Properties predicted by machine learning for possibly hypothetical materials:

At the ML-r2SCAN+rVV10 with HSE06 band edges level, ML PdS2/ZrSiS (remark: this method failed a lab check) shows an electron Schottky barrier of 0.83 eV.

According to ML-r2SCAN+rVV10 with HSE06 band edges, ML WSSe (S side down)/graphite (remark: this method failed a lab check) has an electron Schottky barrier of 0.49 eV.

At the ML-r2SCAN+rVV10 with HSE06 band edges level, ML MoTe2/Zr(10-10) (remark: this method failed a lab check) shows an electron Schottky barrier of 0.71 eV.

According to ML-r2SCAN+rVV10 with HSE06 band edges, ML PbI2/Au(111) (remark: this method failed a lab check) has an electron Schottky barrier of 0.28 eV.

According to ML-r2SCAN+rVV10 with HSE06 band edges, ML PtSe2/ZrSiTe (remark: this method failed a lab check) has an electron Schottky barrier of 0.95 eV.

According to ML-r2SCAN+rVV10 with HSE06 band edges, ML SnO/Ni(100) (remark: this method failed a lab check) has an electron Schottky barrier of 1.87 eV.

At the ML-r2SCAN+rVV10 with HSE06 band edges level, monolayer HfS2 on Au(110) (remark: this method failed a lab check) shows an electron Schottky barrier of 0.29 eV.

At the ML-r2SCAN+rVV10 with HSE06 band edges level, monolayer α-In2Se3 (octahedral In down) on As(01-12) (remark: this method failed a lab check) shows an electron Schottky barrier of -0.33 eV.

At the ML-r2SCAN+rVV10 with HSE06 band edges level, ML Bi2Se3/Ti(0001) (remark: this method failed a lab check) shows an electron Schottky barrier of -0.41 eV.

According to ML-r2SCAN+rVV10 with HSE06 band edges, ML SnS/NbN(100) (remark: this method failed a lab check) has an electron Schottky barrier of 0.53 eV.

At the ML-r2SCAN+rVV10 with HSE06 band edges level, monolayer antimonene on Au(110) (remark: this method failed a lab check) shows an electron Schottky barrier of 0.73 eV.

According to ML-r2SCAN+rVV10 with HSE06 band edges, ML GaSe/NbSe2 (remark: this method failed a lab check) has an electron Schottky barrier of 2.16 eV.

At the ML-r2SCAN+rVV10 with HSE06 band edges level, ML PtS2/AuAl2(111) (remark: this method failed a lab check) shows an electron Schottky barrier of 1.02 eV.

At the ML-r2SCAN+rVV10 with HSE06 band edges level, ML TiS3/ZrC(100) (remark: this method failed a lab check) shows an electron Schottky barrier of 0.17 eV.

At the ML-r2SCAN+rVV10 with HSE06 band edges level, ML PbI2/1T-TaSe2 (remark: this method failed a lab check) shows an electron Schottky barrier of 0.73 eV.

According to ML-r2SCAN+rVV10 with HSE06 band edges, ML α-In2Se3 (tetrahedral In down)/RhTe2 (remark: this method failed a lab check) has an electron Schottky barrier of 0.99 eV.

At the ML-r2SCAN+rVV10 with HSE06 band edges level, ML PtTe2/Re(10-10) (remark: this method failed a lab check) shows an electron Schottky barrier of 1.15 eV.

According to ML-r2SCAN+rVV10 with HSE06 band edges, ML TiS3/RuAl(110) (remark: this method failed a lab check) has an electron Schottky barrier of 0.04 eV.

At the ML-r2SCAN+rVV10 with HSE06 band edges level, ML PdSe2/TiSe2 (remark: this method failed a lab check) shows an electron Schottky barrier of 1.61 eV.

At the ML-r2SCAN+rVV10 with HSE06 band edges level, ML GaS/Hf(10-10) (remark: this method failed a lab check) shows an electron Schottky barrier of 1.76 eV.

According to ML-r2SCAN+rVV10 with HSE06 band edges, ML SnSe2/Mo(111) (remark: this method failed a lab check) has an electron Schottky barrier of 0.34 eV.

According to ML-r2SCAN+rVV10 with HSE06 band edges, ML MoSSe (S side down)/Ti2CCl2 (remark: this method failed a lab check) has an electron Schottky barrier of 0.38 eV.

According to ML-r2SCAN+rVV10 with HSE06 band edges, monolayer HfSe2 on Mg(0001) (remark: this method failed a lab check) has an electron Schottky barrier of 0.19 eV.

According to ML-r2SCAN+rVV10 with HSE06 band edges, monolayer ZrSe2 on CoSi2(111) (remark: this method failed a lab check) has an electron Schottky barrier of 0.30 eV.